| formula | symmetry | system | functional | remark | result |
|---|---|---|---|---|---|
| InSb/a-Al₀.₉Ta₀.₁O₁.₆ interface | - | - | ML-r2SCAN with hybrid band edges | a learned potential made the glass; this method failed a lab check | CBO (Al₀.₉Ta₀.₁O₁.₆ minus InSb) 3.50 eV |
| MoSi₂(001) [I4/mmm] on MgTe₂(100) [Pa3̄] | - | - | ML-r2SCAN+rVV10 with HSE06 band edges | this method failed a lab check | Schottky barrier to the conduction band 1.14 eV |
| NaSc₂SbO₆ | No. 14 | (011)-oriented surface | ML-r2SCAN | - | ionisation energy 5.51 eV |
| MgHfN₂ | No. 141 | C_N | ML-r2SCAN with HSE06 band edges | further charges may be stable | donor level (+1/0) above Ev 0.26 eV |
| Hf₃MoN₆ | No. 152 | - | ML-r2SCAN | - | static dielectric constant ε0 41.1 |
| ScCoPdAl | F-43m | Al migration by the vacancy mechanism, path: the easiest | ML-r2SCAN on a learned potential's paths | - | migration energy barrier 1.82 eV |
| RbLiBeTe2 | I-4m2 | - | ML-r2SCAN+rVV10 | - | predicted band gap 2.44 eV |
| a-SiO₂/(Al,Gd)Ox/a-HfO₂ (Al:Gd = 50:50 in the interlayer) | - | - | ML-r2SCAN | a learned potential made the glass; this method failed a lab check; the HfO2 is largely crystalline | threshold voltage shift -0.207 V |
| Ag₃NbS₄ | No. 215 | Mo_Nb | ML-HSE06 | further charges may be stable | acceptor level (0/-1) above Ev 2.15 eV |
| NiNpZr2O8 | Cmmm | - | ML-HSE06 | - | predicted band gap 3.30 eV |
| CuSc₂O₂ | No. 139 | (001)-oriented surface | ML-r2SCAN | - | specific surface energy 1.16 J/m^2 |
| LaHf3Sn3IrRh | P4/mmm | - | ML-r2SCAN | - | predicted band gap 0.00 eV |